Estimates for ideal, clean interfaces

At the ML-estimated r2SCAN+rVV10 level, a Pm-3n Nb<sub>3</sub>Ge(111)/Im-3m Ta(110) stack shows a work of separation of 4 J/m^2.
At the ML-estimated r2SCAN+rVV10 level, Pm-3m TbMg(110) on Cmcm ScGe(001) shows a work of separation of 1.89 J/m^2.
According to ML-estimated r2SCAN+rVV10, a C2/m Nb<sub>2</sub>Se(100)/Cmmm Nb<sub>5</sub>B<sub>6</sub>(010) stack has a work of separation of 3.37 J/m^2.
According to ML-estimated r2SCAN+rVV10, a Fm-3m NiSi<sub>2</sub>(110)/C2/m Nb<sub>2</sub>Se(100) stack has a work of separation of 1.99 J/m^2.
At the ML-estimated r2SCAN+rVV10 level, a Pm-3m TiRe(111)/I4<sub>1</sub>/amd Mo<sub>2</sub>N(100) stack shows a work of separation of 4.38 J/m^2.
At the ML-estimated r2SCAN+rVV10 level, a P-3m1 CaMg<sub>2</sub>Bi<sub>2</sub>(10-11)/Pnna BiTaO<sub>4</sub>(010) stack shows a work of separation of 0.74 J/m^2.
According to ML-estimated r2SCAN+rVV10, an Im-3m Li(100)/Pm-3m ScPd<sub>3</sub>(100) stack has a work of separation of 2.71 J/m^2.
According to ML-estimated r2SCAN+rVV10, a P-3m1 Ta<sub>2</sub>C(01-11)/P6<sub>3</sub>/mmc Mg(10-10) stack has a work of separation of 2.59 J/m^2.
According to ML-estimated r2SCAN+rVV10, a Fd-3m NdMg<sub>2</sub>(110)/R-3m B(11-20) stack (remark: this method failed a lab check: work of separation) has a work of separation of 3.31 J/m^2.
According to ML-estimated r2SCAN+rVV10, Fm-3m InTe(110) on Pnma LaYO3(001) (remark: this method failed a lab check: work of separation) has a work of separation of 1.19 J/m^2.
According to ML-estimated r2SCAN+rVV10, an Im-3m Cr(110)/Fd-3m Si(100) stack (remark: this method failed a lab check: work of separation) has a work of separation of 3.06 J/m^2.
At the ML-estimated r2SCAN+rVV10 level, a Fdd2 Y<sub>3</sub>Ge<sub>5</sub>(010)/P-31m Ta<sub>2</sub>N(10-10) stack shows a work of separation of 3.07 J/m^2.
According to ML-estimated r2SCAN+rVV10, an I-4 Zr<sub>3</sub>Te(110)/F-43m NiMnSb(110) stack has a work of separation of 3.31 J/m^2.
At the ML-estimated r2SCAN+rVV10 level, Fm-3m RbBr(110) on P63/mmc BaAgSb(10-10) shows a work of separation of 0.41 J/m^2.
According to ML-estimated r2SCAN+rVV10, C2/m CuAl(10-1) on R3c BiAlO3(11-20) (remark: this method failed a lab check: work of separation) has a work of separation of 2.07 J/m^2.
According to ML-estimated r2SCAN+rVV10, Pm-3m K3AuO(100) on Fm-3m Rb2TeCl6(100) has a work of separation of 0.56 J/m^2.
At the ML-estimated r2SCAN+rVV10 level, a P2<sub>1</sub>/c Co<sub>2</sub>Al<sub>9</sub>(001)/F-43m ScPtSb(100) stack (remark: this method failed a lab check: work of separation) shows a work of separation of 2.55 J/m^2.
At the ML-estimated r2SCAN+rVV10 level, a Pm-3m SrTl(100)/P-3m1 CaMg<sub>2</sub>Sb<sub>2</sub>(0001) stack (remark: this method failed a lab check: work of separation) shows a work of separation of 0.96 J/m^2.
According to ML-estimated r2SCAN+rVV10, a P4<sub>1</sub>32 Ta<sub>3</sub>Al<sub>2</sub>C(110)/P4/mbm Nb<sub>3</sub>Si<sub>2</sub>(100) stack has a work of separation of 4.19 J/m^2.
At the ML-estimated r2SCAN+rVV10 level, P63/mmc WSe2(0001) on Fm-3m ThO2(111) shows a work of separation of 0.41 J/m^2.
According to ML-estimated r2SCAN+rVV10, an I4/mmm VNi<sub>3</sub>(101)/I4/mcm BaTe<sub>2</sub>(101) stack (remark: this method failed a lab check: work of separation) has a work of separation of 2.77 J/m^2.
According to ML-estimated r2SCAN+rVV10, a Pm-3m Ni<sub>3</sub>Si(110)/P2<sub>1</sub>/m V<sub>2</sub>O<sub>5</sub>(001) stack (remark: this method failed a lab check: work of separation) has a work of separation of 1.93 J/m^2.
According to ML-estimated r2SCAN+rVV10, a Pm-3n V<sub>3</sub>Si(100)/C2/c LaNbO<sub>4</sub>(110) stack (remark: this method failed a lab check: work of separation) has a work of separation of 1.62 J/m^2.
At the ML-estimated r2SCAN+rVV10 level, a P-3m1 Ni<sub>2</sub>In<sub>3</sub>(01-11)/Fm-3m Ac(100) stack shows a work of separation of 2.04 J/m^2.
According to ML-estimated r2SCAN+rVV10, an I4<sub>1</sub>/amd TiO<sub>2</sub>(101)/Pnma Ca<sub>2</sub>SiO<sub>4</sub>(010) stack has a work of separation of 1.27 J/m^2.
At the ML-estimated r2SCAN+rVV10 level, a P4<sub>2</sub>/mnm MgF<sub>2</sub>(100)/P-3m1 SnS<sub>2</sub>(0001) stack shows a work of separation of 0.21 J/m^2.
According to ML-estimated r2SCAN+rVV10, a P-6m2 TaN(11-20)/Pm-3m Ni<sub>3</sub>Si(111) stack has a work of separation of 3.87 J/m^2.
According to ML-estimated r2SCAN+rVV10, a R-3m RbHoS<sub>2</sub>(11-20)/P4/nmm TmOI(001) stack has a work of separation of 0.25 J/m^2.
According to ML-estimated r2SCAN+rVV10, I4122 CdAs2(110) on C2/c Nb2O5(100) has a work of separation of 0.74 J/m^2.
According to ML-estimated r2SCAN+rVV10, a Fm-3m ZrC(100)/Pnma PbBr<sub>2</sub>(001) stack (remark: this method failed a lab check: work of separation) has a work of separation of 0.54 J/m^2.
At the ML-estimated r2SCAN+rVV10 level, a Fm-3m LaSb(100)/Fm-3m ScSb(100) stack shows a work of separation of 0.75 J/m^2.
At the ML-estimated r2SCAN+rVV10 level, a Pbam Pb<sub>3</sub>O<sub>4</sub>(100)/Fm-3m ZrO<sub>2</sub>(110) stack shows a work of separation of 1.11 J/m^2.